Surrogate-model predictions

{"compound": "I4/mmm In(101) on Pm-3m PrB6(111)", "method": "surrogate r2SCAN+rVV10", "interfacial work of separation [J/m²]": 1}
{"compound": "Fm-3m ZrB12(111) on R-3m KLaTe2(0001)", "method": "surrogate r2SCAN+rVV10", "remark": "this method failed a lab check: work of separation", "interfacial work of separation [J/m²]": 0.6}
{"compound": "film of orthorhombic Cu2SnTe3(121) on hexagonal Hf3Al3C5(0001)", "method": "surrogate r2SCAN+rVV10", "interfacial work of separation [J/m²]": 1.8}
{"compound": "film of perovskite Ti3AlN(100) on cubic ZnAl2O4(100)", "method": "surrogate r2SCAN+rVV10", "remark": "this method failed a lab check: work of separation", "interfacial work of separation [J/m²]": 3.1}
{"compound": "P6/mmm NbB2(10-11) on Pn-3m SiC2N4(111)", "method": "surrogate r2SCAN+rVV10", "remark": "this method failed a lab check: work of separation", "interfacial work of separation [J/m²]": 1.2}
{"compound": "Fe(110)/baddeleyite-type HfO2(001) interface", "method": "surrogate r2SCAN+rVV10", "remark": "this method failed a lab check: a work of adhesion's change between two substrates", "interfacial work of separation [J/m²]": 1.8}
{"compound": "film of tetragonal Ta5Si3(110) on cubic AlSb(110)", "method": "surrogate r2SCAN+rVV10", "remark": "this method failed a lab check: work of separation", "interfacial work of separation [J/m²]": 2.4}
{"compound": "film of hexagonal TaB2(10-12) on tetragonal AgGaSe2(101)", "method": "surrogate r2SCAN+rVV10", "remark": "this method failed a lab check: work of separation", "interfacial work of separation [J/m²]": 2.4}
{"compound": "film of face-centered cubic Pt(110) on orthorhombic perovskite YScO3(110)", "method": "surrogate r2SCAN+rVV10", "remark": "this method failed a lab check: work of separation", "interfacial work of separation [J/m²]": 1.6}
{"compound": "film of α-Ta(100) on tetragonal CoSn2(100)", "method": "surrogate r2SCAN+rVV10", "interfacial work of separation [J/m²]": 2.9}
{"compound": "film of orthorhombic CuSe2(010) on orthorhombic Rb2S3(010)", "method": "surrogate r2SCAN+rVV10", "remark": "this method failed a lab check: work of separation", "interfacial work of separation [J/m²]": 0.4}
{"compound": "film of tetragonal MoO2(100) on hexagonal Dy(10-11)", "method": "surrogate r2SCAN+rVV10", "interfacial work of separation [J/m²]": 4}
{"compound": "Pmmn Ag3Sn(001) on Pnma Li3PO4(100)", "method": "surrogate r2SCAN+rVV10", "remark": "this method failed a lab check: work of separation", "interfacial work of separation [J/m²]": 0.5}
{"compound": "film of hexagonal Ru7B3(10-10) on body-centered cubic V(110)", "method": "surrogate r2SCAN+rVV10", "interfacial work of separation [J/m²]": 5.9}
{"compound": "Fd-3m TiW(110) [bcc (110)] on F-43m GaAs(110)", "method": "surrogate r2SCAN+rVV10", "remark": "this method failed a lab check: work of separation", "interfacial work of separation [J/m²]": 2.7}
{"compound": "Ni(111) on LaScO3(010) (orthorhombic perovskite structure)", "method": "surrogate r2SCAN+rVV10", "remark": "this method failed a lab check: a work of adhesion's change between two substrates", "interfacial work of separation [J/m²]": 1.4}
{"compound": "film of body-centered cubic Nb(100) on tetragonal InGaAs2(112) [zincblende (110)]", "method": "surrogate r2SCAN+rVV10", "remark": "this method failed a lab check: work of separation", "interfacial work of separation [J/m²]": 3.1}
{"compound": "film of monoclinic Ni3Sn4(20-1) on scheelite HfGeO4(112)", "method": "surrogate r2SCAN+rVV10", "remark": "this method failed a lab check: work of separation", "interfacial work of separation [J/m²]": 1.1}
{"compound": "film of cubic YSb(100) on D8m V5Si3(110)", "method": "surrogate r2SCAN+rVV10", "interfacial work of separation [J/m²]": 2.3}
{"compound": "film of CsCl-type HoMg(100) on cubic Ir3Ge7(110)", "method": "surrogate r2SCAN+rVV10", "interfacial work of separation [J/m²]": 3.3}
{"compound": "Pbam Y4C5(110) on Pnma Sr3SiO(010)", "method": "surrogate r2SCAN+rVV10", "remark": "this method failed a lab check: work of separation", "interfacial work of separation [J/m²]": 1.4}
{"compound": "film of cubic Laves phase ZrW2(110) on cubic SrMg(110)", "method": "surrogate r2SCAN+rVV10", "interfacial work of separation [J/m²]": 2.4}
{"compound": "film of hexagonal AlN(10-10) on orthorhombic Ca2Ge(001)", "method": "surrogate r2SCAN+rVV10", "interfacial work of separation [J/m²]": 1.8}
{"compound": "film of TiSi2(001) (Fddd) on cubic ScPt3(111)", "method": "surrogate r2SCAN+rVV10", "interfacial work of separation [J/m²]": 4.3}